Surrogate-model predictions

Compound & System & Functional & Remark & Transition level above valence band (+2/+1) [eV] \\
\hline
rhombohedral perovskite lanthanum aluminium oxide & (Cl$_\text{i}$–In$_\text{Al}$) defect complex & ML-estimated HSE & shallow levels aren't counted & 0.4 \\